Machine-learning estimates for materials that may not exist:

We ran ML-DD-RSH-CAM with spin-orbit coupling on Cd2HgPb2Se5 (I-4m2) and found that its estimated band gap is 1.03 eV. When Zr3OS (R-3) is calculated with ML-DFT-r2SCAN (remark: without LO-TO splitting), the top optical phonon is 435 cm⁻¹. When the (010) surface of Sc3CoC2SN (Cmmm) is calculated with ML-r²SCAN+rVV10, the work function is 3.77 eV. When the junction between InxGa1−xAs (x = 0.8125) and GaAs1−xSbx (x = 0.4375) on In0.4375Ga0.5625As(001) is calculated with ML-HSE06 + SOC (remark: this method failed a lab check), the hole barrier from the first layer into the second is -0.24 eV. When Ni5Cr2O8 (P-1) is calculated with ML-r²SCAN+U, the energy of formation is -1.58 eV per atom. We ran an ML model of a learned potential on amorphous Si76Sc24 oxide and found that its density is 2.46 g/cm³. We ran ML-r²SCAN+rVV10 with HSE06 band edges on B2 NdCd(100)/orthorhombic LaInO3(110) (remark: this method failed a lab check; 4f levels left out) and found that its electron barrier is 0.67 eV. We ran ML-r²SCAN with HSE06 band edges on a film of NiSi2 on β-Ga2O3(001) (remark: this method failed a lab check) and found that its electron barrier is 0.42 eV.